Approximate values: calculated results with some random noise added.

With the approximate r²SCAN functional, the lowest energy found relative to the nearest-neighbour configuration for defects 4.9 Å apart in charge state -1 for a N–Zn defect pair ($\mathrm{N_{P}}$–$\mathrm{Zn_{In}}$) in InP works out to about 0.04 eV.
The value we adopt for the approximate r²SCAN activation energy of the diffusion coefficient of the Ge–vacancy pair moving on the Mo sublattice in Mo is about 4.45 eV.
[approximate PBE0] The pairing energy (($\mathrm{W_{In}}$-$\mathrm{V_{Ga}}$)$^{-}$ formed from $\mathrm{W_{In}}^{2+}$ + $\mathrm{V_{Ga}}^{3-}$, positive if bound) for W on In's site next to a vacancy of Ga in InGaZnO4 (P2/m, an ordered alloy) (remark: W_In–v_Ga can rearrange into a lower defect; v_Ga can rearrange into a lower defect) is about 2.86 eV.
We report the approximate r²SCAN 3D migration energy barrier E$_{m}$ for W migration by the interstitial mechanism in Ge (Fd-3m, diamond-cubic, charge 0) (remark: At the highest saddle the closed shell isn't the lowest electronic state; If the spin changes on the way, to 2 unpaired electrons, the barrier in r2SCAN in the smaller cell could be as low as 0.76 eV; If the spin changes on the way, to 4 unpaired electrons, the barrier in r2SCAN in the smaller cell could be as low as 0.84 eV) as about 1.37 eV.
The approximate r²SCAN result for the E$_{seg}$ (from bulk Ge) of N replacing Ge or Si at the interface between Ge and the Si(001) substrate (1.69×10¹⁴ atoms/cm²) (remark: another sort of site lies lower) is -0.51 eV.
Entry for the Ge/Si(110) heterojunction with Na incorporated interstitially at the interface (1.59×10¹⁴ atoms/cm²): approximate HSE E$_{seg}$ (from bulk Si) = about -0.3 eV.
